{"compound": "NCo/ZrO2", "method": "ML-r²SCAN", "remark": "a learned potential made the glass", "work of separation with slabs frozen at the interface geometry [J/m2]": 1.8}
{"compound": "orthorhombic KH10C3N3O5", "space_group": "Pna21", "method": "ML-r2SCAN+rVV10", "predicted band gap [eV]": 4.6}
{"compound": "monoclinic La4GeN3", "space_group": "P21/m", "system": "(103) face", "method": "ML-RPBE", "N adsorption energy (RPBE) [eV]": -0.8}
{"compound": "monoclinic Ba2GaF7", "space_group": "C2/c", "method": "ML-r²SCAN", "electron band mass [m₀]": 0.6}
{"compound": "interface of Sr0.5Ba0.5HfO3 with SrZrO3 grown on LaScO3(001)", "method": "an ML model of a dielectric-dependent hybrid+SOC", "remark": "this method failed a lab check", "hole barrier from Ba0.5Sr0.5HfO3 into SrZrO3 [eV]": 0.0}
{"compound": "TiV on amorphous Al2O3 with 2 O/nm² between them", "method": "ML-r²SCAN", "remark": "a learned potential made the glass; this method failed a lab check", "effective metal work function [eV]": 3.7}
{"compound": "ScB2 on top of CdS(000-1)", "method": "ML-r²SCAN", "γ_int [J/m2]": -0.5}
{"compound": "Ac3Se3(BiSe3)", "space_group": "Cmc21", "system": "(110) surface", "method": "ML-r²SCAN", "VBM depth below vacuum [eV]": 5.2}
{"compound": "PbGeF6", "space_group": "R-3", "system": "at 300 K", "method": "ML-r²SCAN", "lattice contribution to thermal conductivity in the isotopically pure limit [W m⁻¹ K⁻¹]": 1.4}
{"compound": "film of tetragonal RuIn3(101) on trigonal SrZn2P2(10-11)", "method": "ML-r2SCAN+rVV10 with HSE06 band edges", "hole barrier from RuIn3 into SrZn2P2 [eV]": 0.4}
{"compound": "Zn3Ti4Mo3O20", "space_group": "P2/c", "method": "ML-GGA-PBEsol", "static dielectric constant": 44}
{"compound": "rhombohedral NdScBi2B4O12", "space_group": "R-3", "method": "ML-PBE0", "ΔEf [eV/atom]": -2.5}